Output of a DFT surrogate for materials that may not exist (not simulated directly)

ML-r²SCAN run on Ge0.41As0.26Te0.33 glass (remark: a learned potential made the glass) finished: DC dielectric constant = 25.9
ML-r²SCAN run on tetragonal Gd3FeCo9B22 (space group P-4m2) finished: resistivity ρ at 300 K = 31.8 μΩ·cm
ML-r²SCAN run on amorphous SiO2/HfO2 with a mixed-oxide dipole layer (75% Mg, 25% Pr) (remark: a learned potential made the glass; this method failed a lab check; the HfO2 is largely crystalline) finished: Vt shift = -0.435 V
ML-r2SCAN+D3 run on amorphous Ge19Si8Se61Te12 (remark: a learned potential made the glass) finished: formation energy E_f = -0.18 eV atom⁻¹
ML-r2SCAN+rVV10 with HSE06 band edges run on single-layer MoSSe (S side down) contacted by Fe(110) (remark: this method failed a lab check) finished: φBn = 0.63 eV
ML-r²SCAN run on BaSr2MgPd (space group P4/mmm) finished: bulk modulus = 23.5 GPa
ML-r²SCAN run on Na3InCd2Bi2O (space group Cmm2) finished: heat of formation = -0.61 eV atom⁻¹
ML-r2SCAN with HSE06 band edges run on Ca5Ge3 on diamond(110) (remark: this method failed a lab check) finished: φBn = 4.01 eV
ML-r2SCAN+rVV10 with HSE06 band edges run on tetragonal Y2BiO2(101)/cubic CdF2(110) interface (remark: this method failed a lab check) finished: φBn = -0.01 eV
ML-GW (G0W0@r2SCAN) run on FrCuThTe3 (space group Cmcm) finished: predicted band gap = 2.06 eV
ML-r2SCAN+rVV10 run on Si0.51Al0.41P0.08O1.83 glass (remark: a learned potential made the glass) finished: density = 2.45 g/cm3
ML-r2SCAN with hybrid band edges run on amorphous Si0.8Hf0.2O1.71N0.19 on GaN (remark: a learned potential made the glass; this method failed a lab check) finished: Ec(insulator) - Ec(semiconductor) = 3.43 eV
ML-r²SCAN run on Si–C–N glass (84 at.% Si, 13 at.% C and 3 at.% N, mass density 2.272 g cm⁻³) (remark: a learned potential made the glass) finished: DC dielectric constant = 17.1
ML-r²SCAN run on rhombohedral Mn8CSe3S3 (space group R-3m) finished: modulus of rigidity = 35.4 GPa
ML-r²SCAN run on orthorhombic HfMn6Ge2O9 (space group Pbcm), at 300 K finished: isotopically pure lattice thermal conductivity = 2.32 W/m·K
ML-HSE06+SOC run on ZnS0.3125Se0.1875Te0.5/AlAs heterojunction, (001) orientation, at the in-plane lattice constant of GaAs (remark: this method failed a lab check) finished: Ev(first layer) - Ev(second layer) = 0.19 eV
ML-r2SCAN+rVV10 run on La4Zn2NO (space group I4/mmm) finished: predicted band gap = 0.00 eV
ML-r2SCAN and r2SCAN+rVV10 run on CdInBr3 (space group Pnma) finished: static εr = 23.0
ML-r²SCAN run on tetragonal YCuAl2 (space group I4/mmm), (112) surface plane finished: surface formation energy = 1.19 J m⁻²
ML-r²SCAN run on amorphous Ge31As12Si57 (remark: a learned potential made the glass) finished: DC dielectric constant = 16.3
ML-r²SCAN run on Hf3Ca on top of a-ZrO2 (remark: a learned potential made the glass) finished: unrelaxed work of adhesion = 3.55 J m⁻²
ML-HSE06+SOC run on Ge0.65625Si0.34375/Al0.9375Ga0.0625As0.8125P0.1875 heterojunction, (001) orientation, at the in-plane lattice constant of GaAs (remark: this method failed a lab check) finished: Ec(second layer) - Ec(first layer) = 0.02 eV
ML-r2SCAN+rVV10 with HSE06 band edges run on pyrite-type PdAs2(110)/rhombohedral MoS2(0001) interface (remark: this method failed a lab check) finished: φBn = 0.55 eV
ML-HSE06+D3 run on monoclinic TlBi4In6AlS18 (space group Pm), neutral V_{S}, S-rich finished: formation energy E_f = 0.69 eV